Q: What does ML-r2SCAN+rVV10 with HSE06 band edges give for the hexagonal AlN (10-10)/tetragonal AlInP2 (001) [zincblende (100)] heterojunction, lattice match 3?
A: The ΔEc (AlN relative to AlInP2) is 1.88 eV.

Task: estimate the ML-r2SCAN+rVV10 with HSE06 band edges result for the tetragonal CdSnAs2 (110)/cubic PbSe (100) heterojunction.
Answer: ΔEc (CdSnAs2 relative to PbSe) -0.19 eV

Q: What does ML-r2SCAN+rVV10 with HSE06 band edges give for the cubic CdSe (110)/tetragonal BaTiO3 (210) heterojunction, lattice match 2?
A: The ΔEc (CdSe relative to BaTiO3) is -0.46 eV.

Q: What does ML-r2SCAN+rVV10 with HSE06 band edges give for I-42d CuGaS2(110) on Ama2 Sr2SnS4(100)?
A: The ΔEc (CuGaS2 relative to Sr2SnS4) is -0.01 eV.

Q: What does ML-r2SCAN+rVV10 with HSE06 band edges give for P-3m1 CaCd2As2(0001) on P42/nmc HfO2(001)?
A: The ΔEc (CaCd2As2 relative to HfO2) is -0.49 eV.

Task: estimate the ML-r2SCAN+rVV10 with HSE06 band edges result for the orthorhombic LaYO3 (100)/cubic Cu3NbSe4 (100) heterojunction.
Answer: ΔEc (LaYO3 relative to Cu3NbSe4) 2.88 eV

Q: What does ML-r2SCAN+rVV10 with HSE06 band edges give for the tetragonal Si3Ge (112) [diamond structure (110)]/tetragonal HfO2 (100) heterojunction, lattice match 2?
A: The ΔEc (Si3Ge relative to HfO2) is -1.07 eV.

Task: estimate the ML-r2SCAN+rVV10 with HSE06 band edges result for Fm-3m Cs2ZrCl6(110) on I-42d CuGaS2(101), fit 2.
Answer: ΔEc (Cs2ZrCl6 relative to CuGaS2) -0.08 eV

Task: estimate the ML-r2SCAN+rVV10 with HSE06 band edges result for the orthorhombic OsP2 (110)/hexagonal BaAgSb (10-10) heterojunction.
Answer: ΔEc (OsP2 relative to BaAgSb) -0.38 eV

Q: What does ML-r2SCAN+rVV10 with HSE06 band edges give for the cubic MgAl2O4 (110)/sulvanite-type Cu3VSe4 (100) heterojunction?
A: The ΔEc (MgAl2O4 relative to Cu3VSe4) is 3.06 eV.

Task: estimate the ML-r2SCAN+rVV10 with HSE06 band edges result for the trigonal Hf2N2S (0001)/rhombohedral CrCl3 (0001) heterojunction.
Answer: ΔEc (Hf2N2S relative to CrCl3) 0.30 eV

Task: estimate the ML-r2SCAN+rVV10 with HSE06 band edges result for the cubic CsH (110)/tetragonal HgCdTe2 (100) [zincblende (110)] heterojunction, lattice match 2.
Answer: ΔEc (CsH relative to HgCdTe2) 1.84 eV

Q: What does ML-r2SCAN+rVV10 with HSE06 band edges give for the cubic ScPtSb (110)/tetragonal Ga2AsP (100) [zincblende (110)] heterojunction?
A: The ΔEc (ScPtSb relative to Ga2AsP) is -0.07 eV.

Q: What does ML-r2SCAN+rVV10 with HSE06 band edges give for the orthorhombic TlI (111)/tetragonal CdSnP2 (100) heterojunction?
A: The ΔEc (TlI relative to CdSnP2) is 0.52 eV.

Q: What does ML-r2SCAN+rVV10 with HSE06 band edges give for the cubic Xe (110)/trigonal CaMg2Bi2 (10-11) heterojunction?
A: The ΔEc (Xe relative to CaMg2Bi2) is 1.28 eV.

Q: What does ML-r2SCAN+rVV10 with HSE06 band edges give for the cubic ZrO2 (111)/matlockite-type PbBrF (001) heterojunction?
A: The ΔEc (ZrO2 relative to PbBrF) is 1.54 eV.

Q: What does ML-r2SCAN+rVV10 with HSE06 band edges give for Pa-3 PtP2(100) on P-4m2 InGaP2(001) [zincblende (100)]?
A: The ΔEc (PtP2 relative to InGaP2) is 0.18 eV.

Task: estimate the ML-r2SCAN+rVV10 with HSE06 band edges result for F-43m BeTe(110) on F-43m ZnS(110).
Answer: ΔEc (BeTe relative to ZnS) 0.44 eV

Task: estimate the ML-r2SCAN+rVV10 with HSE06 band edges result for the cubic MgSe2 (110)/tetragonal KN3 (001) heterojunction.
Answer: ΔEc (MgSe2 relative to KN3) -1.27 eV

Task: estimate the ML-r2SCAN+rVV10 with HSE06 band edges result for Fm-3m K2PdCl6(110) on F-43m AlAs(110).
Answer: ΔEc (K2PdCl6 relative to AlAs) -1.09 eV

Task: estimate the ML-r2SCAN+rVV10 with HSE06 band edges result for the rhombohedral BiFeO3 (11-20)/columbite MgNb2O6 (110) heterojunction, lattice match 2.
Answer: ΔEc (BiFeO3 relative to MgNb2O6) -0.69 eV

Task: estimate the ML-r2SCAN+rVV10 with HSE06 band edges result for the tetragonal InGaP2 (001) [zincblende (100)]/cubic BAs (110) heterojunction.
Answer: ΔEc (InGaP2 relative to BAs) -0.43 eV

Q: What does ML-r2SCAN+rVV10 with HSE06 band edges give for the SiO2 (100) (P43212)/rhombohedral Ba3As2O8 (01-12) heterojunction?
A: The ΔEc (SiO2 relative to Ba3As2O8) is 0.36 eV.

Task: estimate the ML-r2SCAN+rVV10 with HSE06 band edges result for Fm-3m KCl(100) on Fm-3m SrS(100), fit 2.
Answer: ΔEc (KCl relative to SrS) 0.70 eV

Q: What does ML-r2SCAN+rVV10 with HSE06 band edges give for the cubic C (110)/PuBr3-type DyCl3 (021) heterojunction (remark: 4f levels left out)?
A: The ΔEc (C relative to DyCl3) is 2.04 eV.

Task: estimate the ML-r2SCAN+rVV10 with HSE06 band edges result for the cubic Li2Se (110)/rhombohedral Ba2NF (10-14) heterojunction.
Answer: ΔEc (Li2Se relative to Ba2NF) 0.74 eV

Q: What does ML-r2SCAN+rVV10 with HSE06 band edges give for the tetragonal ThOTe (001)/cubic PbS (110) heterojunction?
A: The ΔEc (ThOTe relative to PbS) is -0.42 eV.

Task: estimate the ML-r2SCAN+rVV10 with HSE06 band edges result for the α-BiTaO4 (010)/cubic GaAs (111)B heterojunction.
Answer: ΔEc (BiTaO4 relative to GaAs) 0.12 eV

Q: What does ML-r2SCAN+rVV10 with HSE06 band edges give for the orthorhombic MgGeN2 (010)/trigonal Ge2As2Te5 (0001) heterojunction?
A: The ΔEc (MgGeN2 relative to Ge2As2Te5) is 2.22 eV.

Task: estimate the ML-r2SCAN+rVV10 with HSE06 band edges result for the orthorhombic RuSb2 (101)/hexagonal MoTe2 (0001) heterojunction.
Answer: ΔEc (RuSb2 relative to MoTe2) -0.06 eV

Q: What does ML-r2SCAN+rVV10 with HSE06 band edges give for the spinel ZnCr2O4 (110)/mullite-type Bi2Al4O9 (100) heterojunction?
A: The ΔEc (ZnCr2O4 relative to Bi2Al4O9) is 0.37 eV.

Task: estimate the ML-r2SCAN+rVV10 with HSE06 band edges result for the triclinic HfZrO4 (101) [baddeleyite (-101)]/cubic SrF2 (111) heterojunction.
Answer: ΔEc (HfZrO4 relative to SrF2) -0.84 eV